Properties predicted by machine learning for possibly hypothetical materials:

[ML-r2SCAN+rVV10] cubic ZnS(100)/TaSb2(10-1) (remark: this method failed a lab check): W_sep = 0.70 J/m2